Estimates, from a fitted model

# ML-estimated band gap [eV]; ML-estimated average atomic volume [Å^3]; ML-estimated Debye temperature [K]; ML-estimated bulk modulus [gigapascals]
Ga$_{0.2}$Fe$_{0.8}$Se$_{2}$O$_{6}$ is 2.59 14.00 304 39.6
Sr$_{1.5}$Ca$_{0.5}$Sb$_{2}$Se$_{3}$O$_{2}$ is 1.61 23.9 211 39.4
As$_{0.09}$P$_{0.91}$ is 0.44 20.0 304 26.8
AlNiBi$_{3}$Te$_{7}$ is 0.15 30.1 157 34.7
CsPr$_{2}$Br$_{5}$ is 1.30 35.3 140 18.5
MgFe$_{2}$S$_{2.4}$Se$_{1.6}$ (No. 227) is 0.64 20.3 279 54
CsGaSn2S6 is 2.83 27.2 210 24.4
Ga$_{0.04}$Al$_{1.96}$O$_{3}$ is 8.54 8.64 994 245
NdAlCuSe$_{3}$ is 1.78 22.2 252 55
GeSn$_{2}$N$_{4}$ is 1.95 11.96 543 188
NaSrH3As0.1N1.9 is 2.89 13.48 345 29.3
GaHO$_{1.84}$S$_{0.16}$ is 4.42 10.15 456 80
Cs$_{3}$AsW$_{3}$O$_{13}$ is 3.47 16.97 251 51
NiCo$_{0.1}$Fe$_{0.9}$Se$_{2}$ is 0.62 17.28 248 63
R3 Li1.96Na0.04GeTeO6 is 4.63 10.49 512 92
K$_{2}$Al$_{2}$MnS$_{6}$ is 3.03 24.9 258 25.6
Yb$_{0.9985}$Ce$_{0.0015}$AlO$_{3}$ is 4.05 10.02 585 212
ScCa$_{2}$PO$_{6}$ is 5.12 11.06 679 162
Fd-3m CsZr0.8W1.2O6 is 3.72 16.78 320 81
Te0.576PbSe0.35S0.05O0.024 is 0.32 30.9 165 44.3
GdPr$_{0.75}$In$_{2.25}$S$_{6}$ is 1.30 22.3 267 72
SrCuSeF0.85Cl0.15 is 2.72 18.76 278 66
C$_{4}$IrWO$_{7}$ is 2.61 15.63 231 21.0
SiPbSe$_{3}$ is 1.87 26.4 170 32.0
BiAlS$_{3}$ is 1.64 23.4 227 37.8
SnS$_{1.78}$Se$_{0.22}$ is 1.94 23.2 229 32.6
Li$_{4}$Ce$_{2}$Te$_{2}$S$_{2}$O$_{15}$ is 3.34 13.49 353 49.0
Te$_{0.21}$S$_{0.79}$ is 1.98 25.9 175 13.6
LiIn$_{2}$AgTe$_{4}$ is 1.24 32.1 167 31.4
GeO1.87Se0.13 is 4.06 14.16 384 66
LiCaAs (No. 216) is 1.73 21.1 390 45.9
Sb$_{0.4}$Bi$_{0.6}$SCl is 1.89 25.4 174 28.9